Estimates, from a fitted model

# ML-estimated maximum zone-centre phonon frequency [THz]; ML-estimated thermal conductivity κ [W/mK]; ML-estimated volume per atom [Å^3]; ML-estimated bulk modulus B [GPa]
AgPC2 | 54.0 4.81 16.68 37.1
Ba₂C | 11.4 1.54 36.2 19.8
LiZr2S4 (space group Fd-3m) | 11.1 3.58 20.5 70
SrMgMoBr2O9 | 27.0 1.45 15.27 42.4
CrFeSO₂ | 18.5 5.7 13.18 98
NaCaSb | 6.42 2.18 29.2 33.2
Ti3O4 | 18.9 4.72 10.25 208
Cr₄Sb₂O₉ | 22.4 4.00 11.87 123
SrCeGe | 5.24 1.57 30.7 43.0
Co₃PO₄F₃ | 31.8 2.98 11.43 102
LuBe₁₃ | 25.9 61 9.35 121
Ba2CuO3 | 14.8 1.99 17.09 95
Er3AlC | 11.7 2.85 22.0 90
GaMo₂O₁₀ | 32.1 2.54 16.76 24.3
AsH₅ | 74.7 3.50 12.83 5.0
Eu4Y4Au2O15 | 19.5 3.26 13.78 148
Zn₈TeP₂O₁₆ | 31.5 2.35 11.69 117
Zn₂NCl₀.₇₅I₀.₂₅ | 19.0 2.98 17.66 74
PrDySi | 7.33 4.64 26.5 61
K2Co(SO4)2 (space group P-1) | 35.4 2.23 13.95 40.2
BaFeSbF (space group Cmme) | 8.59 2.53 23.0 54
Mg₁₁C₂N₁₀ | 57.1 5.6 12.58 93
HNd₂NbO₆ | 45.5 1.53 12.66 121
Rb8CaHo2CuO18 | 25.7 1.16 17.89 40.8